Within ML-r2SCAN, Ac3O4Cl in Cmcm is found to have a hole Fröhlich coupling constant of 6.2.